Neural-network predictions for possibly hypothetical materials:

We ran ML-r2SCAN on ZnK12H12 (space group P31c) and found that its mh* along c is 6 m₀.
We ran ML-r2SCAN on Sm2YAu3Sb4 (space group I-42d) and found that its mh* along c is 1.1 m₀.
When BaSrCa2PtO5 (space group P1) is calculated with ML-r2SCAN, the mh* along c is 2.8 m₀.
When SrGe2O6 (space group P42/mnm) is calculated with ML-r2SCAN, the mh* along c is 2.9 m₀.
When HfSnS4 (space group Cmc21) is calculated with ML-r2SCAN+rVV10, the mh* along c is 0.5 m₀.
When ordered Mg0.5Cd0.5Se (space group P3m1) is calculated with ML-r2SCAN, the mh* along c is 2.8 m₀.
When Ba2O3 (space group Cmcm) is calculated with ML-r2SCAN+rVV10, the mh* along c is 2.6 m₀.
When Pr3CoO6 (space group Cmc21) is calculated with ML-r2SCAN+U, the mh* along c is 6 m₀.
When Ba3S4 (space group Fdd2) is calculated with ML-r2SCAN+rVV10, the mh* along c is 2.3 m₀.
When Na2MnSe2 (space group Ibam) is calculated with ML-r2SCAN+rVV10, the mh* along c is 1.7 m₀.
When SiTa3(PO4)6 (space group R3) is calculated with ML-r2SCAN, the mh* along c is 7 m₀.
When Cs2MnLa2O6I2 (space group Cmm2) is calculated with ML-r2SCAN+U, the mh* along c is 6 m₀.
When La5LiS8 (space group I-4) is calculated with ML-r2SCAN, the mh* along c is 2.1 m₀.
We ran ML-r2SCAN+rVV10 on C2H3Br3InN (space group Pnma) and found that its mh* along c is 4 m₀.
When Rb3Ba2Cl7 (space group I4/mmm) is calculated with ML-r2SCAN+rVV10, the mh* along c is 9 m₀.
When RbNaS2 (space group P-62m) is calculated with ML-r2SCAN+rVV10, the mh* along c is 1.1 m₀.
When ordered Sr0.6Ca0.4LaCuSe3 (space group P21/c) is calculated with ML-r2SCAN, the mh* along c is 1.6 m₀.
When Ag4TeSI12 (space group R-3) is calculated with ML-r2SCAN+rVV10, the mh* along c is 2.7 m₀.
When K2LiAgTe2 (space group Ibam) is calculated with ML-r2SCAN+rVV10, the mh* along c is 1.0 m₀.
We ran ML-r2SCAN+rVV10 on Tl2Zr(BO3)2 (space group R-3m) and found that its mh* along c is 4 m₀.
We ran ML-r2SCAN on Pb3Ca3(TeO6)(PO4)2 (space group P321) and found that its mh* along c is 3 m₀.
We ran ML-r2SCAN+rVV10 on K2In2RuO6 (space group C2/m) and found that its mh* along c is 11 m₀.
We ran ML-r2SCAN+U on Zn2Ni(BO3)2 (space group R-3m) and found that its mh* along c is 8 m₀.
When La3O4Br (space group Cmcm) is calculated with ML-r2SCAN+U, the mh* along c is 3 m₀.
When Sn4TeSBr4 (space group P-62m) is calculated with ML-r2SCAN+rVV10, the mh* along c is 0.5 m₀.
When C4H14Br2N2SnO6 (space group P21/c) is calculated with ML-r2SCAN+U+rVV10, the mh* along c is 5 m₀.
We ran ML-r2SCAN+rVV10 on ordered Ba0.75Sr0.25Br2 (space group P63/mmc) and found that its mh* along c is 1.2 m₀.
We ran ML-r2SCAN+U on Pb3Cr(PO4)6 (space group R3) and found that its mh* along c is 11 m₀.
We ran ML-r2SCAN on K4PtTe (space group P4/mmm) and found that its mh* along c is 19 m₀.
We ran ML-r2SCAN+rVV10 on Cr2S2IBr (space group Pmm2) and found that its mh* along c is 7 m₀.
We ran ML-r2SCAN+U on CdMnSn2O6 (space group R3) and found that its mh* along c is 8 m₀.
We ran ML-r2SCAN+rVV10 on ScInTeO6 (space group P321) and found that its mh* along c is 5 m₀.